Estimates, from a fitted model

Table. ML-estimated linear expansion coefficient [10⁻⁶/K].
Ge0.4As7.6S8.1: 27.3
BiSb: 12.2
CoH6Mn2: 18.2
CaHfF6: -1.5
Cr0.9H0.1CdO4: 9.1
Cu2OsO4: 6.6
LaMoAs3 (space group R3c, rhombohedral): 11.8
Ti0.96Ni0.04: 9.9
Li8PtSe6: 25.9
K24Si136: 8.6
LiY(SO4)2: 13.0
TiPd2: 12.5
Mo0.99W0.01: 5.1
CdNa8Sb6Sn2: 27.5
SeIn6: 19.4
FNi (space group Fm-3m, cubic): 14.2
Ba2LaTaO6 (space group C2/m, monoclinic): 7.4
Pr3ScO6: 9.4
Yb2Si3N6: 5.0
SnN4O7: 28.3
Y4C3O10F4: 11.6
Mg0.02V0.98AlNi2 (space group Fm-3m): 14.4
Sr7TcPd3O12: 10.1
Sb2Ir3: 8.0